Within ML-r2SCAN+rVV10 with HSE06 band edges, R-3m KDyS2(10-14) on Cmc21 BaZnF4(010) (remark: 4f levels left out) is found to have a valence-band edge of KDyS2 above that of BaZnF4 of 4.4 eV.
Within ML-r2SCAN with HSE06 band edges, a NiB contact to GaN(000-1) (remark: this method failed a lab check) is found to have an n-type barrier height of 0.5 eV.
InGa2Te3 (#12) was studied in ML-r²SCAN, where its effective mass of a hole (m*h) equals 0.6 m_e.
Within ML-HSE06 + SOC, the In0.125Al0.0625Ga0.8125As/In0.4375Al0.5625As0.75P0.25 heterojunction grown on GaAs(001) (remark: this method failed a lab check) is found to have a valence-band edge of In0.125Al0.0625Ga0.8125As above that of In0.4375Al0.5625As0.75P0.25 of 0.3 eV.
the MgSe/Al0.5625Ga0.4375As0.6875P0.3125 heterojunction grown on InP(001) was studied in ML-HSE06 + SOC (remark: this method failed a lab check), where its valence-band edge of MgSe above that of Al0.5625Ga0.4375As0.6875P0.3125 equals -1.7 eV.
Within ML-HSE06 + SOC, the HgxZn1−xS (x = 0.5)/AlAs1−xSbx (x = 0.0625) heterojunction grown on InP(001) (remark: this method failed a lab check) is found to have a valence-band edge of Hg0.5Zn0.5S above that of AlAs0.9375Sb0.0625 of -0.6 eV.
Within ML-r2SCAN+rVV10 with HSE06 band edges, a Ca(111) coating on Ga2O3(100) (β-gallia structure) is found to have an n-type barrier height of -0.2 eV.
Within ML-r²SCAN, ZnCr2Se4 (#227) (300 K) is found to have an isotopically pure κph of 14 W/m-K.
a Sb(0001) coating on CaTiO3(100) (orthorhombic perovskite structure) was studied in ML-r2SCAN+rVV10 (remark: this method failed a lab check), where its reversible work per unit area to separate the interface into two free surfaces equals 0.3 J m-2.
Within ML-r²SCAN, TaIrO4 (#52) (300 K) is found to have an isotopically pure κph of 11 W/m-K.
Within an ML model of the study of a defect (r2SCAN, against HSE06's band edges), H_i in ZnAl2GeN4 (#121) (remark: further charges may be stable) is found to have a defect formation energy E_f (EF at midgap, most favorable chemical potentials) of 1.7 eV.
Ti on Mg's site in MgO (Fm-3m) was studied in ML-r²SCAN (remark: further charges may be stable), where its (+1/0) CTL above the VBM equals 4.8 eV.
Rb16SrHg7F32 (P4/mmm) was studied in ML-r2SCAN and HSE06, where its static εr equals 9.
Within ML-r²SCAN, V_O[0] in Ba4Sc2O7 (#14) (O-rich chemical potentials) is found to have an E_f of 6.2 eV.
Within ML-r2SCAN+rVV10 with HSE06 band edges, I41/a ZrGeO4(001) on P21/c TaON(11-1) is found to have a valence-band edge of ZrGeO4 above that of TaON of -1.9 eV.
Within ML-r²SCAN, MnNiCu2 (#193) is found to have an estimated VBM–CBM gap of 0.0 eV.
the cubic Ca3SnO(110)/tetragonal BiOF(001) heterointerface was studied in ML-r2SCAN+rVV10 with HSE06 band edges, where its valence-band edge of Ca3SnO above that of BiOF equals 4.5 eV.
Within ML-r²SCAN, the (110) surface of CaLa2SnN (P4/mmm) is found to have an E_surf of 0.9 J m-2.
Within ML-r2SCAN+rVV10, a-BMgSiON (30.9 at.% B, 8.2 at.% Mg, 6.4 at.% Si, 29.5 at.% O and 25.1 at.% N) (remark: a learned potential made the glass) is found to have a density of 2.3 g/cc.
The (11-26) surface plane of Ba6AgAu2N (#146) was studied in ML-r²SCAN, where its E_surf equals 0.4 J m-2.
Within ML-r²SCAN, the (211) surface plane of KNaZn2Ge2 (#89) is found to have an E_surf of 0.5 J m-2.
The (0001) surface plane of Cd3Ba2 (#166) was studied in ML-RPBE, where its RPBE adsorption energy of N equals 0.1 eV.
Within ML-r2SCAN with HSE06's shift, amorphous Si45Sb6Sn5Te44 (remark: a learned potential made the glass; this method failed a lab check) is found to have an estimated optical band gap Eg from the Tauc plot of 0.9 eV.
Within ML-HSE06, interstitial H in Ba2Bi2O7 (Imma) (remark: further charges may be stable) is found to have a (+1/0) CTL above the VBM of 1.4 eV.